Machine-learning estimates, not calculations

formula & symmetry & case & functional & remark & result \\
\hline
cubic diamond (carbon) & - & magnesium-fluorine pair ($\mathrm{Mg_{C}}$–$\mathrm{F_{i}}$) & ML-HSE06 & shallow levels aren't counted & (+/0) thermodynamic transition level above the valence band edge 0.22 eV \\
4H-SiC & P63mc & interstitial N next to interstitial Na & surrogate HSE06 & shallow levels aren't counted & (2+/+) thermodynamic transition level above the valence band edge 0.45 eV \\
sapphire (alumina) & - & gallium-yttrium pair ($\mathrm{Ga_{O}}$–$\mathrm{Y_{Al}}$) & ML-HSE06 & shallow levels aren't counted & (3+/+) thermodynamic transition level above the valence band edge 2.9 eV \\
zinc-blende boron nitride & - & carbon-silicon pair ($\mathrm{C_{B}}$–$\mathrm{Si_{B}}$) & ML-estimated HSE06 & shallow levels aren't counted & (2+/0) thermodynamic transition level above the valence band edge 4.04 eV \\
gallium nitride & - & substitutional carbon impurity at the nitrogen site adjacent to a vanadium interstitial & estimated HSE06 & shallow levels aren't counted & (2+/+) thermodynamic transition level above the valence band edge 1.97 eV \\
zircon-type hafnium silicate & - & antimony-tantalum pair ($\mathrm{Sb_{Si}}$–$\mathrm{Ta_{Si}}$) & estimated HSE06 & shallow levels aren't counted & (2+/0) thermodynamic transition level above the valence band edge 4.3 eV \\
silicon & - & silver-platinum pair ($\mathrm{Ag_{Si}}$–$\mathrm{Pt_{Si}}$) & surrogate HSE06 & shallow levels aren't counted & (+/0) thermodynamic transition level above the valence band edge 0.3 eV \\
aluminum nitride & - & sulfur-selenium pair ($\mathrm{S_{N}}$–$\mathrm{Se_{N}}$) & ML-estimated HSE06 & shallow levels aren't counted & (2+/+) thermodynamic transition level above the valence band edge 4.75 eV \\
A-lanthanum oxide & - & carbon-oxygen pair ($\mathrm{C_{i}}$–$\mathrm{O_{i}}$) & ML-estimated HSE06 & shallow levels aren't counted & (2+/0) thermodynamic transition level above the valence band edge 3.15 eV \\
monoclinic hafnium oxide & - & barium-tellurium pair ($\mathrm{Ba_{Hf}}$–$\mathrm{Te_{O}}$) & ML-HSE06 & shallow levels aren't counted & (0/2-) thermodynamic transition level above the valence band edge 2.73 eV \\
monoclinic ZrO2 & P21/c & Re on Zr's site next to interstitial C & ML-HSE06 & shallow levels aren't counted & (2-/3-) thermodynamic transition level above the valence band edge 4.88 eV \\
gallium phosphide & - & calcium-fluorine pair ($\mathrm{Ca_{Ga}}$–$\mathrm{F_{P}}$) & estimated HSE06 & shallow levels aren't counted & (+/0) thermodynamic transition level above the valence band edge 1.26 eV \\
bixbyite indium oxide & - & gallium-yttrium pair ($\mathrm{Ga_{O}}$–$\mathrm{Y_{In}}$) & surrogate HSE06 & shallow levels aren't counted & (3+/+) thermodynamic transition level above the valence band edge 1.98 eV \\
zircon (ZrSiO$_4$) & - & antimony-tungsten pair ($\mathrm{Sb_{Si}}$–$\mathrm{W_{Si}}$) & surrogate HSE06 & shallow levels aren't counted & (2+/+) thermodynamic transition level above the valence band edge 3.85 eV \\
B4 ZnO & - & B on Zn's site next to O on Zn's site & ML-predicted HSE06 & shallow levels aren't counted & (2+/+) thermodynamic transition level above the valence band edge 0.91 eV \\
IGZO & P2/m, No. 10 & iron-tungsten pair ($\mathrm{Fe_{Zn}}$–$\mathrm{W_{Zn}}$), ordered alloy structure & ML-HSE06 & shallow levels aren't counted & (2+/+) thermodynamic transition level above the valence band edge 2.67 eV \\
rutile TiO2 & P42/mnm & vacancy of O next to interstitial Ti & surrogate HSE06 & shallow levels aren't counted & (+/0) thermodynamic transition level above the valence band edge 3.29 eV \\
zinc-blende Si$_{0.5}$Ge$_{0.5}$ & F$\bar{4}$3m, No. 216 & beryllium-magnesium pair ($\mathrm{Be_{Si}}$–$\mathrm{Mg_{Si}}$), ordered alloy structure & ML-estimated HSE06 & shallow levels aren't counted & (2-/3-) thermodynamic transition level above the valence band edge 0.65 eV \\
zinc-blende ZnS & - & arsenic-arsenic pair ($\mathrm{As_{S}}$–$\mathrm{As_{S}}$) & estimated HSE06 & shallow levels aren't counted & acceptor ionization energy (0/-) 1.4 eV \\
alpha-quartz SiO2 & P3221 & Al on Si's site next to interstitial N & ML-predicted HSE06 & shallow levels aren't counted & (+/0) thermodynamic transition level above the valence band edge 1.82 eV \\
ZnTe & F-43m & Al on Zn's site next to I on Te's site & estimated HSE06 & shallow levels aren't counted & (2+/0) thermodynamic transition level above the valence band edge 2.05 eV \\
monoclinic gallium oxide & - & manganese-lithium pair ($\mathrm{Mn_{Ga}}$–$\mathrm{Li_{i}}$) & ML-predicted HSE06 & shallow levels aren't counted & (+/0) thermodynamic transition level above the valence band edge 2.28 eV \\
α-SnO & P4/nmm & Ga on Sn's site next to Lu on Sn's site & ML-HSE06 & shallow levels aren't counted & acceptor ionization energy (0/-) 0.43 eV \\
germanium & - & carbon-sodium pair ($\mathrm{C_{Ge}}$–$\mathrm{Na_{Ge}}$) & surrogate HSE06 & shallow levels aren't counted & (-/2-) thermodynamic transition level above the valence band edge 0.49 eV \\